Surrogate-model predictions

hexagonal AlB₂(101̄1)/orthorhombic CaCl₂(010) interface by estimated r²SCAN+rVV10 (remark: this method failed a lab check: work of separation) -> interfacial work of separation 0.43 J m-2
orthorhombic OsAs₂(010)/cubic CaF₂(110) interface by estimated r²SCAN+rVV10 -> interfacial work of separation 0.42 J m-2